Estimates, from a fitted model

For each compound: ML-estimated formation enthalpy [eV/atom]; ML-estimated highest zone-centre phonon frequency [cm⁻¹]; ML-estimated volume per atom [Å³ per atom]; ML-estimated point of fusion [K]; ML-estimated Debye temperature Θ_D [K]
Rb6Sn2OsBr18, -1.33 233 34 740 120
Fe2Hg5, 0.14 192 19.0 740 140
HO3, -0.03 2857 11.0 230 270
Ce2Br5, -2.24 178 32 1000 160
EuRh3, -0.38 222 16.9 1700 230
Gd4Bi3 (I-43d), -0.97 151 30 1900 180
Rb3BN2, -0.55 1616 23 890 190
YBiSSeO, -1.81 492 22 1400 220